Approximate values from a learned model for materials that may not exist:

Fm-3m KCl(100) on Cmc21 WP2(010) / ML-r2SCAN+rVV10 (remark: this method failed a lab check) / ideal work of separation 0.23 J m⁻²
cubic GeTe(100)/cubic AgI(100) / ML-r2SCAN+rVV10 (remark: this method failed a lab check) / ideal work of separation 0.37 J m⁻²
hexagonal TaB<sub>2</sub>(10-11)/orthorhombic PtSi(100), fit 2 / ML-r2SCAN+rVV10 (remark: this method failed a lab check) / ideal work of separation 2.63 J m⁻²
rhombohedral Mo<sub>3</sub>Te<sub>4</sub>(01-12)/trigonal GeO<sub>2</sub>(10-11) / ML-r2SCAN+rVV10 (remark: this method failed a lab check) / ideal work of separation 0.80 J m⁻²
Fm-3m Pt(100) on P3221 SiO2(10-10) / ML-r2SCAN+rVV10 (remark: this method failed a lab check) / ideal work of separation 2.42 J m⁻²
cubic CuS<sub>2</sub>(110)/SiO<sub>2</sub>(101) [I-42d] / ML-r2SCAN+rVV10 (remark: this method failed a lab check) / ideal work of separation 1.38 J m⁻²
trigonal Co<sub>2</sub>AlSi<sub>2</sub>(11-20)/hexagonal Mg(10-10) / ML-r2SCAN+rVV10 (remark: this method failed a lab check) / ideal work of separation 2.06 J m⁻²
Fm-3m TiN(100) on R3m MoS2(0001) / ML-r2SCAN+rVV10 (remark: this method failed a lab check) / ideal work of separation 0.81 J m⁻²
orthorhombic TiGe<sub>2</sub>(010)/hexagonal Sm(0001) / ML-r2SCAN+rVV10 (remark: this method failed a lab check) / ideal work of separation 2.83 J m⁻²
cubic KF(100)/orthorhombic Ba<sub>3</sub>P<sub>4</sub>(110) / ML-r2SCAN+rVV10 (remark: this method failed a lab check) / ideal work of separation 0.32 J m⁻²
Pm-3m CsHgF3(110) on Pbcn MgTe2O5(001) / ML-r2SCAN+rVV10 (remark: this method failed a lab check) / ideal work of separation 0.61 J m⁻²
rhombohedral CaPdF<sub>6</sub>(01-12)/rhombohedral InSe(0001) / ML-r2SCAN+rVV10 (remark: this method failed a lab check) / ideal work of separation 0.21 J m⁻²
trigonal HfS<sub>2</sub>(0001)/cubic Mg<sub>2</sub>Si(111) / ML-r2SCAN+rVV10 (remark: this method failed a lab check) / ideal work of separation 0.59 J m⁻²
tetragonal PbTiO<sub>3</sub>(100)/cubic MgO(100) / ML-r2SCAN+rVV10 (remark: this method failed a lab check) / ideal work of separation 2.02 J m⁻²
cubic CaF<sub>2</sub>(110)/tetragonal BaHfN<sub>2</sub>(001), fit 2 / ML-r2SCAN+rVV10 (remark: this method failed a lab check) / ideal work of separation 0.75 J m⁻²
hexagonal Zr<sub>2</sub>InN(0001)/N(100) [Fd-3m] / ML-r2SCAN+rVV10 (remark: this method failed a lab check) / ideal work of separation 3.64 J m⁻²
cubic Cu<sub>3</sub>TaSe<sub>4</sub>(110)/orthorhombic Na<sub>2</sub>PtO<sub>2</sub>(001) / ML-r2SCAN+rVV10 (remark: this method failed a lab check) / ideal work of separation 0.74 J m⁻²
tetragonal ZrS(001)/cubic Mo(100), fit 2 / ML-r2SCAN+rVV10 (remark: this method failed a lab check) / ideal work of separation 2.62 J m⁻²
tetragonal MnPt(110)/hexagonal YSi<sub>2</sub>(10-11) / ML-r2SCAN+rVV10 (remark: this method failed a lab check) / ideal work of separation 3.16 J m⁻²
cubic Cu<sub>2</sub>O(111)/cubic InTe(110) / ML-r2SCAN+rVV10 (remark: this method failed a lab check) / ideal work of separation 1.15 J m⁻²
F-43m GaAs(110) on I4/mmm Sr2TiO4(001) / ML-r2SCAN+rVV10 (remark: this method failed a lab check) / ideal work of separation 0.64 J m⁻²
cubic CoSi(110)/cubic AlAs(110) / ML-r2SCAN+rVV10 (remark: this method failed a lab check) / ideal work of separation 1.42 J m⁻²
trigonal MgI<sub>2</sub>(0001)/cubic AlSb(111)B, fit 2 / ML-r2SCAN+rVV10 (remark: this method failed a lab check) / ideal work of separation 0.20 J m⁻²
cubic ScAl<sub>3</sub>(100)/cubic Rh(100), fit 3 / ML-r2SCAN+rVV10 (remark: this method failed a lab check) / ideal work of separation 5.50 J m⁻²